None of the values below was calculated or measured; each is a machine-learned estimate of what the named method would yield. Some random noise has been added.

Using ML-estimated HSE06, we find that the total vacancy-dopant binding energy for a vacancy decorated with three Sn and one Be on adjacent substitutional sites in diamond cubic Si (Fd-3m) (remark: all defects neutral) is 4.23 eV.
Estimated overall cluster binding energy (all species neutral, positive when more stable than the fully separated parts) for a vacancy with one P and two B on neighbouring lattice sites in diamond cubic elemental silicon (Fd-3m, cubic) (ML-estimated HSE06): 3.2 eV.
The ML-estimated HSE06 functional places the total neutral-cluster binding energy for a dopant-vacancy complex of composition BiC3V in diamond cubic elemental silicon at about 3.64 eV.
If you need the E_bind (positive means attraction) for neutral pair from neutral constituents for a defect pair of N on a lattice site and Co on a lattice site in Ge, ML-estimated HSE06 gives 1.32 eV.
ML-estimated HSE06 pair binding energy (positive if bound) for neutral pair from neutral constituents for interstitial N next to interstitial Pt in zinc-blende SiGe (F-43m, an ordered alloy): about 2.1 eV.
